Estimates, from a fitted model

# ML-estimated Debye temperature [kelvins]; ML-estimated highest zone-centre phonon frequency [cm⁻¹]
YB2Rh2 | 330, 691
Ce5AgPb3 | 150, 156
HfMgSi | 400, 388
Ni3Te0.1S1.9 | 390, 357
SrSn3 | 200, 148
La3YbO6 | 360, 596
Lu0.44Sc0.56MnSi | 400, 370
orthorhombic EuPb4 (Cmcm) | 120, 120
EuInNi4.92Cu0.08 | 290, 285
hexagonal GaInSe3 (P61) | 200, 281
Sr2CdSb2 | 210, 167
KCu3Ru4O12 | 510, 664
CaIr2Si2 | 340, 438
Zr2Ru | 260, 231
OAl3 | 550, 496
Re7Ge3 | 290, 267
V6Ni6C | 480, 526
Fe2Cu0.1Co0.9Ge | 410, 281
EuIrPb | 160, 179
La0.81Pb0.19MnO3 | 430, 629
Ho5Ge9Rh2 | 290, 260
TmIn2Ir | 210, 199
CaPd2Sb2 | 200, 202
CeP2Si2 | 400, 480